Estimated by a model fitted to DFT

compound  symmetry  system  functional  remark  result
zinc-blende SiGe  F-43m  B on Si's site next to S on Ge's site, an ordered alloy  ML-HSE06  shallow levels aren't counted  (+/0) defect level below the bottom of the conduction band 0.18 eV
silicon  -  pair made of lithium at an interstitial site and fluorine at an interstitial site  ML-HSE06  shallow levels aren't counted  (2+/0) defect level below the bottom of the conduction band 0.85 eV
4H-silicon carbide  P6₃mc  pair made of a scandium atom occupying a carbon lattice site and a boron atom occupying a carbon lattice site  ML-predicted HSE06  shallow levels aren't counted  (2+/+) defect level below the bottom of the conduction band 2.65 eV
cubic calcium fluoride  -  pair made of an antimony atom occupying a calcium lattice site and a magnesium atom occupying a calcium lattice site  ML-predicted HSE06  shallow levels aren't counted  (2+/+) defect level below the bottom of the conduction band 8.88 eV
ZrSiO4  I41/amd  Ga on O's site next to Ti on Si's site  ML-HSE06  shallow levels aren't counted  (−/2−) defect level below the bottom of the conduction band 1.38 eV
2H-tungsten disulfide  P6₃/mmc  pair made of a titanium atom occupying a tungsten lattice site and a carbon atom occupying a tungsten lattice site  ML-predicted HSE06  shallow levels aren't counted  (−/2−) defect level below the bottom of the conduction band 0.77 eV
zinc oxide  -  pair made of nitrogen at an interstitial site and a manganese atom occupying a zinc lattice site  ML-predicted HSE06  shallow levels aren't counted  (0/−) defect level below the bottom of the conduction band 0.32 eV
monoclinic ZrO2  P21/c  Mo on Zr's site next to interstitial H  ML-estimated HSE06  shallow levels aren't counted  (3+/2+) defect level below the bottom of the conduction band 2.61 eV
argutite (germanium dioxide)  -  pair made of sodium at an interstitial site and a nitrogen atom occupying an oxygen lattice site  surrogate HSE06  shallow levels aren't counted  (6+/4+) defect level below the bottom of the conduction band 3.64 eV
C-type scandium oxide  -  pair made of a magnesium atom occupying a scandium lattice site and a gallium atom occupying a scandium lattice site  estimated HSE06  shallow levels aren't counted  (0/−) defect level below the bottom of the conduction band 4.83 eV
aluminum nitride  -  pair made of a tantalum atom occupying an aluminum lattice site and a gallium atom occupying an aluminum lattice site  estimated HSE06  shallow levels aren't counted  (0/−) defect level below the bottom of the conduction band 0.23 eV
bixbyite In2O3  Ia-3  Mo on In's site next to W on In's site  ML-HSE06  shallow levels aren't counted  (6+/5+) defect level below the bottom of the conduction band 1.73 eV
gallium arsenide  -  pair made of vanadium at an interstitial site and an iodine atom occupying an arsenic lattice site  estimated HSE06  shallow levels aren't counted  (3+/2+) defect level below the bottom of the conduction band 0.85 eV
gallium nitride  -  pair made of carbon at an interstitial site and a silicon atom occupying a gallium lattice site  estimated HSE06  shallow levels aren't counted  (+/0) defect level below the bottom of the conduction band 0.88 eV